Source of all values: a machine-learned model estimating the named method's output, not calculations or measurements. Some random noise has been added.

Estimated E_b (positive if bound) for neutral pair from neutral constituents for an Al–Se defect pair (AlMo–SeS) in molybdenite (MoS2) (P63/mmc, hexagonal) (ML-DFT-HSE06): 0.23 eV.
ML-DFT-HSE06 E_bind for neutral defects (positive means attraction) for a vacancy of O next to a vacancy of O in wurtzite BeO (P63mc): about -1.30 eV.
The pair binding energy for neutral pair from neutral constituents (> 0 is attractive) that ML-DFT-HSE06 assigns to a chlorine–nitrogen defect pair (Cl_{As}–N_{i}) in B3 aluminium arsenide is 2.3 eV.
The table lists the ML-DFT-HSE06 E_bind (neutral defects, energy cost of separating the pair) for a nearest-neighbor Y_Sn–S_O pair in rutile tin dioxide as about -0.1 eV.
The ML-DFT-HSE06 binding energy (positive if they attract) (between neutral defects) for the Ti_{Ga}–La_{In} center in monoclinic ZnGaInO4 (P2/m, ordered alloy) is 0.5 eV.
